# Neural-network predictions for known or invented materials

Y12SnSi4O28 in P1 | ML-DFT-r2SCAN | effective hole mass: 10.6 m0
monoclinic Ag₂As₂KNa₃ in Pm | ML-DFT-r2SCAN | effective hole mass: 0.97 m0
triclinic FLaO₃Se in P-1 | ML-DFT-r2SCAN | effective hole mass: 3.20 m0
trigonal CoO₆OsTi in P312 | ML-r2SCAN+U | effective hole mass: 3.6 m0
monoclinic Bi₁₇Gd₁₁I₂O₂₄S₂₄ in C2/c | ML-DFT-r2SCAN | effective hole mass: 2.73 m0
trigonal Cl₆I₂U in P-31c | ML-r2SCAN+rVV10 | effective hole mass: 8.7 m0
tetragonal Cl₁₀K₄ORu₂ in I4/mmm | ML-r2SCAN+rVV10 | effective hole mass: 3.4 m0
AlIn3Te3SeS2 in C2/m | ML-r2SCAN+rVV10 | effective hole mass: 0.92 m0
monoclinic MgNa₂S₄Sn in C2 | ML-HSE06 with spin-orbit coupling where it matters, averaged at 300 K, over all directions | ⟨mh*⟩ (HSE06): 1.47 m0
Sr3Sn3Te2Se4 in Pmn21 | ML-r2SCAN+rVV10 | effective hole mass: 0.215 m0
ZnMoF5·7H2O in P-1 | ML-r2SCAN+rVV10 | effective hole mass: 33 m0
triclinic Ca₂Cl₁₁Cr₄Cs₇H₁₂ in P-1 | ML-DFT-r2SCAN | effective hole mass: 48 m0
MgIr2Se4 in Fd-3m | ML-DFT-r2SCAN | effective hole mass: 1.89 m0
monoclinic MoO₇Si₂ in Cc | ML-r2SCAN+rVV10, averaged at 300 K | ⟨mh*⟩: 6.4 m0
monoclinic As₃CoO₉ in P2₁/c | ML-r2SCAN+rVV10 | effective hole mass: 9.3 m0
trigonal Al₂GeSe₄ in P-3m1 | ML-DFT-r2SCAN | effective hole mass: 1.10 m0